Calculated results with some random noise added

Q: What does approximate HSE06 give for Y occupying one Al site and a single O vacancy on neighbouring sites in corundum (Al2O3)?
A: The binding energy (positive if they attract) (Y_Al(0) + v_O(-1) → Y_Al–v_O(-1)) is 1.61 eV.

Task: estimate the approximate HSE06 result for Ti on Hf's site next to a vacancy of Hf in HfO2 (Pca21) (remark: Ti_Hf–v_Hf(-4) may not be converged; Ti_Hf–v_Hf can rearrange into a lower defect; v_Hf(-4) may not be converged; v_Hf can rearrange into a lower defect).
Answer: binding energy for E_F pinned at mid-gap 0.64 eV

Q: What does approximate HSE06 give for F substituting for O paired with an extra, interstitial O atom in β-Ga2O3 (remark: the host may rearrange around F_O–O_i(+2))?
A: The pair binding energy at total charge +2 is -0.47 eV.

Task: estimate the approximate HSE06 result for Cd on Ga's site next to Li on Ga's site in wurtzite GaN (remark: the host may rearrange around Cd_Ga–Li_Ga(0)).
Answer: pair binding energy (Cd_Ga(0) + Li_Ga(0) → Cd_Ga–Li_Ga(0)) 0.87 eV

Q: What does approximate HSE06 give for a nearest-neighbor pair of Pt at a Si site and As on the Si site in Si-I?
A: The defect-pair binding energy for As_Si(+1) + Pt_Si(-1) → As_Si–Pt_Si(0) is 1 eV.